Estimated by a model fitted to DFT

Q: What does surrogate r2SCAN+rVV10 give for the orthorhombic InS(100)/rock-salt LiI(100) interface?
A: The work of separation (WoS) is 0.17 J/m².

Task: estimate the surrogate r2SCAN+rVV10 result for P-3m1 PtTe2(0001) on C2/c SrAl4O7(100) (remark: this method failed a lab check: work of separation).
Answer: work of separation (WoS) 0.37 J/m²

Q: What does surrogate r2SCAN+rVV10 give for a Ce(001)/Ni2Si(100) stack (remark: this method has passed no lab check, and failed one on pairs that react)?
A: The interfacial cleavage energy is 3.44 J/m².

Task: estimate the surrogate r2SCAN+rVV10 result for the α-Ti3SiC2(10-12)/cubic SrSe(100) interface (remark: this method failed a lab check: work of separation).
Answer: work of separation (WoS) 0.65 J/m²